Within ML-r²SCAN, CaMg2Bi2 in P-3m1 (temperature: 300) is found to have a mean lattice thermal conductivity with one isotope of each element at 300 K by the Boltzmann equation in r2SCAN of 5 W/(m K). Ba3Ga3NbC2O14 in Pnma was studied in ML-r²SCAN, where its mean lattice thermal conductivity with one isotope of each element at 300 K by the Boltzmann equation in r2SCAN equals 1.4 W/(m K). Within ML-r²SCAN, CaH18C18BrN5O6 in P1, no. 1 (T = 300 K) is found to have an isotopically pure lattice thermal conductivity of 1.2 W/(m K). Within ML-r²SCAN, Ba2CaTeO6 in P2_1/c, no. 14 (T = 300 K) is found to have an isotopically pure lattice thermal conductivity of 1.7 W/(m K). Tl2Pb2TiTe5 in P4_1, no. 76 (temperature: 300) was studied in ML-r2SCAN+rVV10, where its mean lattice thermal conductivity with one isotope of each element at 300 K by the Boltzmann equation in r2SCAN equals 0.4 W/(m K). Within ML-r2SCAN+rVV10, ordered Hg0.25Mg0.75Te in P-4m2, no. 115 (T = 300 K) is found to have an isotopically pure lattice thermal conductivity of 1.9 W/(m K). rhombohedral strontium uranate (T = 300 K) was studied in ML-r²SCAN, where its isotopically pure lattice thermal conductivity equals 9 W/(m K). Within ML-r²SCAN, Co2Sc4O9 in Cmcm, no. 63 is found to have a mean lattice thermal conductivity with one isotope of each element at 300 K by the Boltzmann equation in r2SCAN of 16 W/(m K). Ba15H28C15O8 in P-1, no. 2 (T = 300 K) was studied in ML-r²SCAN, where its isotopically pure lattice thermal conductivity equals 1.0 W/(m K). ordered Mg0.75Zn0.25Se in P-43m, no. 215 was studied in ML-r²SCAN, where its mean lattice thermal conductivity with one isotope of each element at 300 K by the Boltzmann equation in r2SCAN equals 16 W/(m K). Li6WO6 in R-3m, no. 166 (T = 300 K) was studied in ML-r²SCAN, where its isotopically pure lattice thermal conductivity equals 7 W/(m K). Within ML-r²SCAN, SiGe3TePb7S8O13 in P-1, no. 2 (temperature: 300) is found to have a mean lattice thermal conductivity with one isotope of each element at 300 K by the Boltzmann equation in r2SCAN of 0.5 W/(m K).